Properties predicted by machine learning (not first-principles results):

Ga2NiO4 (P4_122), (001) face / ML-r2SCAN+U+rVV10 / IP: 6.3 eV
ScCoO3 (Pnma), (102) surface / ML-r2SCAN / surface energy per unit area: 2.1 J/m2